Machine-learning estimates, not calculations

I4̄2d MgGeAs₂ (110) with an I4/mmm In (110) overlayer by ML-estimated r²SCAN+rVV10 (remark: this method failed a lab check: work of separation) → work of separation 1 J/m²
F4̄3m ZnSe (100) with a Fm3̄m LiH (100) overlayer by ML-estimated r²SCAN+rVV10 → work of separation 0.6 J/m²
R3c BiFeO₃ (112̄0) with a Pm3̄m HoRh (110) overlayer by ML-estimated r²SCAN+rVV10 (remark: this method failed a lab check: work of separation) → work of separation 3.2 J/m²
P2₁3 RuSi (110) with a P4/mmm NbRu (111) overlayer by ML-estimated r²SCAN+rVV10 (remark: this method failed a lab check: work of separation) → work of separation 4.9 J/m²